Machine-learning estimates, not calculations

bcc Ta(110) on top of tetragonal Hf₃Te₂(001) by ML-r2SCAN+rVV10 → work of separation 1.76 J/m²